A fitted model's guesses (not first-principles results)

When VCoSi on In2AsP(001) is calculated with ML-DFT-r2SCAN, the specific interface energy γ_i is 1.4 J/m².

We ran ML-DFT-r2SCAN on MgIr₂ in contact with 3C-SiC(001) and found that its specific interface energy γ_i is 1.3 J/m².